| formula | space group | method | characteristic Debye temperature Θ [K] |
|---|---|---|---|
| FeY2AsO7 | Imma, #74 | ML-r²SCAN+U | 648 |